Estimated by a model fitted to DFT

Q: What does estimated r2SCAN+rVV10 give for cubic SiGe(110)/tetragonal LaOCl(001)?
A: The work per unit area to separate the interface into two free surfaces is 0.2 J/m².

Task: estimate the estimated r2SCAN+rVV10 result for hexagonal SrAg<sub>5</sub>(0001)/orthorhombic LaRh(001).
Answer: work per unit area to separate the interface into two free surfaces 1.9 J/m²

Task: estimate the estimated r2SCAN+rVV10 result for rhombohedral KPrO<sub>2</sub>(10-14)/orthorhombic antiperovskite Ba<sub>3</sub>GeO(010).
Answer: work per unit area to separate the interface into two free surfaces 0.7 J/m²

Task: estimate the estimated r2SCAN+rVV10 result for tetragonal CuGaSe<sub>2</sub>(110)/trigonal Pr<sub>2</sub>O<sub>2</sub>Se(0001).
Answer: work per unit area to separate the interface into two free surfaces 0.7 J/m²